These calculated values have been blurred a little, so none is exact.

The value we adopt for the approximate r2SCAN+rVV10 with HSE06 band edges band offset CBM(SrO2) − CBM(NdSF) of tetragonal SrO2(001)/tetragonal NdSF(001) (remark: 4f levels left out) is about 3.51 eV.
In the approximate r2SCAN+rVV10 with HSE06 band edges description of tetragonal BaTe2(101)/monoclinic Ba2ZnO3(001), the band offset CBM(BaTe2) − CBM(Ba2ZnO3) is about -0.9 eV.
Checked the approximate r2SCAN+rVV10 with HSE06 band edges band offset CBM(BaSiF6) − CBM(Y2GeO5) for rhombohedral BaSiF6(11-20)/monoclinic Y2GeO5(10-1) and got 1.39 eV.
This section concerns trigonal CaZn2As2(0001)/rhombohedral Al2O3(0001), whose band offset CBM(CaZn2As2) − CBM(Al2O3) in approximate r2SCAN+rVV10 with HSE06 band edges is -3.02 eV.
As for hexagonal MgMoN2(10-12)/monoclinic Al2O3(100), the band offset CBM(MgMoN2) − CBM(Al2O3) with approximate r2SCAN+rVV10 with HSE06 band edges comes out at about -2.48 eV.
When P63/mmc MoTe2(0001) on P6322 CaTa4O11(11-20) is treated with approximate r2SCAN+rVV10 with HSE06 band edges, the band offset CBM(MoTe2) − CBM(CaTa4O11) is about -1.11 eV.
The approximate r2SCAN+rVV10 with HSE06 band edges band offset CBM(Gd2Sn2O7) − CBM(MgTe2) for Fd-3m Gd2Sn2O7(110) on Pa-3 MgTe2(110) (remark: 4f levels left out) is 1.30 eV.
The approximate r2SCAN+rVV10 with HSE06 band edges number for the band offset CBM(AgTaF6) − CBM(BAs) of tetragonal AgTaF6(102)/cubic BAs(110) is about 0.64 eV.
Within approximate r2SCAN+rVV10 with HSE06 band edges, the band offset CBM(Y3Al5O12) − CBM(Mg2V2O7) for cubic Y3Al5O12(110)/triclinic Mg2V2O7(001) comes to 2.49 eV.
What does approximate r2SCAN+rVV10 with HSE06 band edges give for the band offset CBM(CaCl2) − CBM(HfZrO4) of Pnnm CaCl2(010) on P-1 HfZrO4(110) [baddeleyite (110)]? 0.1 eV.
For trigonal Si3N4(10-10)/cubic FeSi(110), we find the approximate r2SCAN+rVV10 with HSE06 band edges band offset CBM(Si3N4) − CBM(FeSi) to be about 3.45 eV.
For Pm-3m BaZrO3(100) on Pnma Ca2Si(100), we find the approximate r2SCAN+rVV10 with HSE06 band edges band offset CBM(BaZrO3) − CBM(Ca2Si) to be about -0.01 eV.
